Machine-learning estimates for possibly hypothetical materials (not first-principles results)

ML-r2SCAN meta-GGA gives Hf2MnMg in P4/mmm a shear modulus G of 50 GPa. ML-DD-RSH-CAM with spin-orbit coupling gives InSiAs in Imm2 an estimated bandgap of 1.08 eV. ML-r²SCAN+rVV10 gives amorphous B43N41C10H6 at 2.951 g/cm³ (remark: a learned potential made the glass) a formation energy per atom (E_form) of -0.64 eV atom⁻¹. ML-r2SCAN meta-GGA gives amorphous Si66N34 at 2.272 g/cm³ (remark: a learned potential made the glass) a static relative permittivity of 12.1. ML-r2SCAN meta-GGA gives PdGa₅ in contact with Ge(110) an interfacial energy of 0.51 J/m^2. ML-r²SCAN+rVV10 with HSE06 band edges predicts that monolayer PtTe₂ contacted by NiTe₂ (remark: this method failed a lab check) has an n-type Schottky barrier of 0.63 eV. ML-r2SCAN meta-GGA predicts that the (011) Cd₃(BTe₃)₂ surface in P2₁2₁2 has a surface energy σ of 0.22 J/m^2. ML-HSE06+D3 gives MgZnOSe in R3m an E_f of -1.63 eV atom⁻¹.